Estimates, from a fitted model

Columns: ML-estimated formation enthalpy [eV/atom]; ML-estimated average volume per atom [Å^3]; ML-estimated bulk modulus [GPa]
LaC4 -0.15 13.1 107
EuS2 -1.84 22 68
TlTe3IBr6 -0.42 35 14.6
YMo2 0.01 19.8 150
YbAs2 -0.95 21 71
Sb1.84Cu0.16S3 -0.28 24 28.3
Cu2GeO3 -1.17 12.3 77
NdIO -2.98 25 39.0